Rough figures, taken from calculations and perturbed at random

Compound & Symmetry & Case & Functional & Remark & Result \\
\hline
diamond cubic Si & Fd-3m & Sn substituting for Si adjacent to the Sb-on-Si substitution & approximate HSE06 & - & binding energy in the neutral charge state 0.8 eV \\
WSe2 & P63/mmc & interstitial Ga with charge +1, bulk 2H & approximate r2SCAN & r2SCAN's barrier changed by -0.13 eV from the smaller supercell to the larger, so it may not be converged in the cell's size & migration barrier (within the (0 0 1) plane) 0.85 eV \\
A-La2O3 & - & N_O substitutional defect adjacent to F occupying one O site & approximate HSE06 & - & complex binding energy, F_O(+1) + N_O(-1) → F_O–N_O(0) 0.51 eV \\
monoclinic HfO2 & P21/c & substitutional Al on the Hf site in the first coordination shell of a single H interstitial & approximate HSE06 & - & binding energy (positive if they attract) (Al_Hf(-1) + H_i(-1) → Al_Hf–H_i(-2)) 0.13 eV \\
zinc-blende ZnSe & - & Cu_Zn–V_Zn pair with charge -2, unpaired electrons: 1 & approximate HSE06 & - & rate-limiting migration barrier (in all three dimensions) 1.59 eV \\
monoclinic ZrO2 & - & Ca_Zr-Ca_Zr complex & approximate HSE06 & the host may rearrange around Ca_Zr–Ca_Zr(0); the host may rearrange around Ca_Zr–Ca_Zr(-1) & 0/-1 level relative to the VBM 1.34 eV \\
C54 TiSi2 & - & Pd_Ti–V_Ti complex & approximate r2SCAN & - & energy barrier for diffusion (excluding formation) (in all three dimensions) 4.52 eV \\
4H-SiC & P63mc & vacancy left by a missing Si atom as a nearest neighbour of substitutional Mg on the Si site & approximate HSE06 & Mg_Si–v_Si(-1) can rearrange into a lower defect; the host may rearrange around Mg_Si–v_Si(-1); Mg_Si–v_Si(-2) can rearrange into a lower defect; Mg_Si–v_Si can rearrange into a lower defect & transition level for -1/-2 relative to the VBM 1.25 eV \\